Estimated by a model fitted to DFT

## hexagonal Ti2AlN(10-10)/tetragonal Rb2HgO2(110) junction
ML-r2SCAN+rVV10 results
remark: this method failed a lab check: work of separation
ideal work of separation (W_sep): 1.56 J m⁻²

## monoclinic Cu2GeS3(010)/cubic BaF2(111) junction
ML-r2SCAN+rVV10 results
ideal work of separation (W_sep): 0.57 J m⁻²

## P63/mmc Tm(10-10) on Pm-3m YZn(110)
ML-r2SCAN+rVV10 results
ideal work of separation (W_sep): 2.18 J m⁻²

## cubic YPt3(100)/hexagonal SrAg5(0001) junction
ML-r2SCAN+rVV10 results
ideal work of separation (W_sep): 3.23 J m⁻²

## I41/a CaZnF4(112) on P63mc CdS(11-20)
ML-r2SCAN+rVV10 results
ideal work of separation (W_sep): 0.7 J m⁻²

## Cmcm ZrSi(001) on R-3m YOF(01-12)
ML-r2SCAN+rVV10 results
remark: this method failed a lab check: work of separation
ideal work of separation (W_sep): 1.17 J m⁻²

## hexagonal HfB2(10-11)/hexagonal Cr2AlC(10-10) junction
ML-r2SCAN+rVV10 results
ideal work of separation (W_sep): 2.4 J m⁻²

## cubic Fe3O4(110)/cubic InAs(110) junction
ML-r2SCAN+rVV10 results
remark: this method failed a lab check: work of separation
ideal work of separation (W_sep): 1.03 J m⁻²

## I4/m Zr5Te4(110) on Fm-3m Pb(100)
ML-r2SCAN+rVV10 results
ideal work of separation (W_sep): 0.73 J m⁻²

## C2/m Ni3Sn4(100) on Fd-3m MgAl2O4(100)
ML-r2SCAN+rVV10 results
remark: this method failed a lab check: work of separation
ideal work of separation (W_sep): 1.42 J m⁻²

## I4/m Ti5Se4(100) on P4/mcc NbTe4(100)
ML-r2SCAN+rVV10 results
ideal work of separation (W_sep): 0.63 J m⁻²

## cubic ZrRu(110)/monoclinic SrAl4O7(001) junction
ML-r2SCAN+rVV10 results
remark: this method failed a lab check: work of separation
ideal work of separation (W_sep): 2.37 J m⁻²

## tetragonal Nb5Se4(100)/orthorhombic ZnO2H2(101) junction
ML-r2SCAN+rVV10 results
remark: this method failed a lab check: work of separation
ideal work of separation (W_sep): 0.87 J m⁻²

## orthorhombic SrY2O4(001)/cubic ZnAl2O4(110) junction
ML-r2SCAN+rVV10 results
ideal work of separation (W_sep): 1.85 J m⁻²

## cubic C(100)/cubic Y2Ti2O7(100) junction
ML-r2SCAN+rVV10 results
ideal work of separation (W_sep): 1.67 J m⁻²

## orthorhombic V2B3(111)/trigonal Li2CeP2(0001) junction
ML-r2SCAN+rVV10 results
remark: this method failed a lab check: work of separation
ideal work of separation (W_sep): 1.57 J m⁻²

## Nb(110) on TaN(11−20) (ε-TaN structure)
ML-r2SCAN+rVV10 results
remark: this method has passed no lab check, and failed one on pairs that react
separation work: 3.88 J m⁻²

## cubic PrCd(110)/orthorhombic BaTiO3(100) junction
ML-r2SCAN+rVV10 results
remark: this method failed a lab check: work of separation
ideal work of separation (W_sep): 2 J m⁻²

## hexagonal Sr(10-10)/hexagonal Ru7B3(0001) junction
ML-r2SCAN+rVV10 results
ideal work of separation (W_sep): 2.78 J m⁻²

## P63/mmc AuSn(0001) on P6/mmm YCo5(0001)
ML-r2SCAN+rVV10 results
ideal work of separation (W_sep): 3.12 J m⁻²

## F-43m ThNiSn(110) on Cmc21 Ag2GeS3(100)
ML-r2SCAN+rVV10 results
ideal work of separation (W_sep): 1.96 J m⁻²

## hexagonal FeSn(20-21)/rhombohedral Sr3P2O8(01-15) junction
ML-r2SCAN+rVV10 results
remark: this method failed a lab check: work of separation
ideal work of separation (W_sep): 0.82 J m⁻²

## cubic MgCu2(111)/orthorhombic RuGa2(010) junction
ML-r2SCAN+rVV10 results
remark: this method failed a lab check: work of separation
ideal work of separation (W_sep): 3.48 J m⁻²

## cubic SmRh(110)/hexagonal YSF(0001) junction
ML-r2SCAN+rVV10 results
remark: this method failed a lab check: work of separation
ideal work of separation (W_sep): 1.21 J m⁻²

## hexagonal Re(0001)/tetragonal Nb3Si2(100) junction
ML-r2SCAN+rVV10 results
ideal work of separation (W_sep): 4.27 J m⁻²

## F-43m SiGe(110) on P4/nmm LaOF(100)
ML-r2SCAN+rVV10 results
ideal work of separation (W_sep): 1.82 J m⁻²

## Y(0001) deposited on Y2Si2O7(110)
ML-r2SCAN+rVV10 results
remark: this method failed a lab check: a work of adhesion's change between two substrates
separation work: 1.42 J m⁻²

## Al(001) deposited on ε-TaN-type TaN(10−11)
ML-r2SCAN+rVV10 results
remark: this method has passed no lab check, and failed one on pairs that react
separation work: 2.64 J m⁻²

## orthorhombic Zr3AlN(010)/cubic K2S(111) junction
ML-r2SCAN+rVV10 results
remark: this method failed a lab check: work of separation
ideal work of separation (W_sep): 0.83 J m⁻²

## C2/m PaOBr3(10-1) on Fm-3m LiF(100)
ML-r2SCAN+rVV10 results
ideal work of separation (W_sep): 0.15 J m⁻²

## I4/mmm OsAl2(001) on P-3m1 HfSe2(0001)
ML-r2SCAN+rVV10 results
ideal work of separation (W_sep): 0.99 J m⁻²

## cubic ScPt3(111)/hexagonal Ta3AlC2(0001) junction
ML-r2SCAN+rVV10 results
ideal work of separation (W_sep): 4.94 J m⁻²